# Machine-learning estimates

Crystal & Symmetry & Case & Method & Remark & Result \\
\hline
InBiBa$_2$S$_5$ & Cmc2$_1$, No. 36 & Sc atom occupying an In lattice site & ML-HSE06 & further charges may be stable & ε(0/-) − E$_v$ 2.31 eV \\
osmium(0001)/tantalum pentoxide (110) (B-type pentoxide type) interface & - & - & ML-r2SCAN+rVV10 & this method failed a lab check & interfacial cleavage energy 1.40 J/m^2 \\
SrSi$_2$O$_5$ & Cmce, No. 64 & - & ML-r²SCAN & - & ε$_s$ 11.9 \\
CuSi$_2$PS$_2$ (100) surface & I$\bar{4}$m2, No. 119 & from the bulk band edges & ML-HSE06 & - & ionization energy 5.75 eV \\
CuErSrS$_3$ (023) surface & Cmcm, No. 63 & from the bulk band edges & ML-HSE06 & 4f levels left out & ionization energy 5.73 eV \\
Ti$_2$TeHSe$_2$ & F$\bar{4}$3m, No. 216 & - & ML-r2SCAN+D4 & - & incompressibility 53 GPa \\
Ba2(AsO4)F & I-42d & (103) surface & ML-r²SCAN & - & ionization energy 5.91 eV \\
H-terminated diamond(110) contacted by YPt$_3$ & - & - & ML-r2SCAN with HSE06 band edges & this method failed a lab check & φ$_{Bn}$ 4.69 eV \\
La4Sn2O & P21/m & - & ML-r²SCAN & - & plasma frequency 1.34 eV \\
a-Ga–H (88 at.% Ga and 12 at.% H, 1.945 g/cm3) & - & - & ML-r2SCAN+rVV10 & a learned potential made the glass & Young's modulus E 66 GPa \\
MgBa$_3$Si$_2$O$_8$ (01$\bar{1}$1) surface & P$\bar{3}$, No. 147 & from the bulk band edges & ML-HSE06 & - & ionization energy 5.59 eV \\
titanium aluminide (101)/lithium fluoride (110) (rock salt type) interface & - & - & ML-r2SCAN+rVV10 with HSE06 band edges & - & φ$_{Bn}$ 4.95 eV \\